| formula | space group | method | mean electron mass [electron masses] |
|---|---|---|---|
| GaMo<sub>4</sub>Se<sub>8</sub> | R3m | ML-DFT (r2SCAN) | 9.7 |
| KPaCl<sub>6</sub> | R-3 | ML-r2SCAN+rVV10 | 34 |
| LaO(OH) | P42/nmc | ML-DFT (r2SCAN) | 0.67 |
| Sr<sub>2</sub>Co<sub>2</sub>O<sub>2</sub>SeS | P3m1 | ML-DFT (r2SCAN) | 4.3 |
| Mg<sub>2</sub>DyWO<sub>6</sub> | C2/m | ML-r2SCAN+U | 2.49 |
| Rb<sub>2</sub>NaAl<sub>3</sub>F<sub>12</sub> | P2<sub>1</sub>/m | ML-DFT (r2SCAN) | 0.56 |
| ZrOCl<sub>2</sub> | Immm | ML-r2SCAN+rVV10 | 0.90 |
| HfV<sub>2</sub>Si<sub>3</sub>F<sub>9</sub> | P6<sub>3</sub>/mmc | ML-DFT (r2SCAN) | 2.01 |
| Cs<sub>3</sub>BaCa<sub>2</sub>H<sub>9</sub> | P-3m1 | ML-DFT (r2SCAN) | 0.64 |
| C15H16INORu | P-1 | ML-r2SCAN+rVV10 | 7.4 |
| SrCaCu2Cl8 | Pnc2 | ML-DFT (r2SCAN) | 11.8 |
| TaV<sub>3</sub>Cd<sub>2</sub>Fe<sub>6</sub>O<sub>20</sub> | P2<sub>1</sub> | ML-DFT (r2SCAN) | 10.8 |
| BiHfNpO<sub>6</sub> | P-31c | ML-DFT (r2SCAN) | 17.8 |
| K<sub>2</sub>BeSe<sub>2</sub> | P2<sub>1</sub>/c | ML-r2SCAN+rVV10 | 0.34 |
| Ba<sub>3</sub>PbCl<sub>8</sub> | I4/mmm | ML-r2SCAN+rVV10 | 1.14 |
| HfCl<sub>2</sub>Br<sub>2</sub> | P2/c | ML-r2SCAN+rVV10 | 3.1 |
| RaAg<sub>2</sub>ZnF<sub>6</sub> | P2<sub>1</sub>/c | ML-DFT (r2SCAN) | 0.49 |
| TiSb<sub>4</sub>O<sub>12</sub> | P1 | ML-r2SCAN+U | 0.47 |
| CaScFeTiO<sub>6</sub> | P-4m2 | ML-r2SCAN+U | 3.1 |
| C<sub>12</sub>H<sub>9</sub>Cl<sub>3</sub>N<sub>2</sub>Sn | P-1 | ML-r2SCAN+rVV10 | 4.4 |
| Ga<sub>4</sub>Se<sub>3</sub>S | Cm | ML-r2SCAN+rVV10 | 0.35 |
| SrMg<sub>2</sub>As<sub>2</sub> | I4/mmm | ML-DFT (r2SCAN) | 0.38 |
| NaIrS<sub>2</sub> | R-3m | ML-r2SCAN+rVV10 | 0.46 |
| CaNb2O6 | P21/c | ML-DFT (r2SCAN) | 2.07 |
| K<sub>2</sub>Pb<sub>11</sub>Se<sub>2</sub>O<sub>19</sub> | I4<sub>1</sub>/acd | ML-DFT (r2SCAN) | 1.14 |
| Sr<sub>2</sub>CaO<sub>3</sub> | P-3m1 | ML-r2SCAN+rVV10 | 0.56 |
| K<sub>3</sub>HoBi<sub>2</sub>S<sub>6</sub> | C2/m | ML-r2SCAN+rVV10 | 0.57 |
| InLu<sub>3</sub>(BO<sub>3</sub>)<sub>4</sub> | R32 | ML-DFT (r2SCAN) | 0.61 |
| Sr<sub>2</sub>MgMoO<sub>6</sub> | I4/m | ML-HSE06 with spin-orbit coupling where it matters, over all directions | 1.24 |
| Si5H8F3 | Cm | ML-r2SCAN+rVV10 | 1.16 |
| K<sub>3</sub>VAu<sub>3</sub>I<sub>2</sub>Br<sub>9</sub> | P-1 | ML-r2SCAN+rVV10 | 6.1 |
| K<sub>2</sub>MnTiS<sub>4</sub> | I4<sub>1</sub>/amd | ML-r2SCAN+rVV10 | 2.03 |